ML-HSE06 gives La2Ti3V4O19 [I23] an estimated band gap of 3.83 eV.
ML-HSE06 gives ScSrO2 [C2/m] an estimated band gap of 0.00 eV.
ML-HSE06 predicts that SnU2Rb2Se6 [C2/m] has an estimated band gap of 1.48 eV.
ML-HSE06 predicts that FeBeMn2Rb4H12 [P21] has an estimated band gap of 2.92 eV.
ML-HSE06 gives KCa3GeSe3 [I-43m] an estimated band gap of 2.10 eV.
ML-HSE06 predicts that CuPd2Au4F16 [P-1] has an estimated band gap of 0.90 eV.
ML-HSE06 gives Ir4CuFe2Ti [P-42m] an estimated band gap of 0.00 eV.
ML-HSE06 predicts that CsSr14Mn3NiO22 [I-42m] has an estimated band gap of 1.99 eV.
ML-HSE06 gives Mo8Ni6Mn2O27F5 [Cc] an estimated band gap of 2.04 eV.
ML-HSE06 gives sodium ditungstate [C2] an estimated band gap of 4.32 eV.
ML-HSE06 predicts that La12Sb3AsO28 [C2/m] has an estimated band gap of 4.49 eV.
ML-HSE06 predicts that ordered Mg0.25Hg0.75S [P-43m] has an estimated band gap of 1.36 eV.
ML-HSE06 gives FrAs4O6At [P6/mmm] an estimated band gap of 3.24 eV.
ML-HSE06 gives Ni2CoSbO6 [P1] an estimated band gap of 2.38 eV.
ML-HSE06 predicts that CrScTeO6 [P-31c] has an estimated band gap of 4.30 eV.
ML-DD-RSH-CAM gives NdLaSc2O6 [Pmn21] (remark: 4f levels left out) an estimated band gap of 7.21 eV.
ML-HSE06 predicts that Ga5Cu2Mg5 [C2/m] has an estimated band gap of 0.00 eV.
ML-HSE06 predicts that Co3VMnRb8O11 [P-1] has an estimated band gap of 2.72 eV.
ML-G0W0 with spin-orbit coupling gives ScSbTe3 [R3m] an estimated band gap of 0.88 eV.
ML-HSE06 predicts that SrZnAl2S5 [P212121] has an estimated band gap of 4.14 eV.
ML-HSE06 gives NiMg2Y6O12 [P-3m1] an estimated band gap of 4.47 eV.
ML-HSE06 gives URb2Br6 [P-31m] an estimated band gap of 3.09 eV.
an ML model of an optimally tuned hybrid with spin-orbit coupling predicts that BiAgCl4 [P21212] has an estimated band gap of 3.99 eV.
ML-HSE06 gives C9H15CuS2 [P1] an estimated band gap of 3.96 eV.